These calculated values have been blurred a little, so none is exact

Q: What does approximate HSE06 give for a vacancy–germanium defect pair (Va(La)–Ge(La)) in hexagonal La₂O₃ (P3̄m1) (remark: the host may rearrange around Ge_La–v_La(-4); Ge_La–v_La(-4) may not be converged; Ge_La–v_La can rearrange into a lower defect)?
A: The (-4/-2) level relative to the valence band maximum is 4.03 eV.

Q: What does approximate HSE06 give for a magnesium–fluorine defect pair (Mg(Al)–F(O)) in theta-Al₂O₃?
A: The complex binding energy (isolated defects minus complex) for E_F = E_v + E_g/2 is 1.17 eV.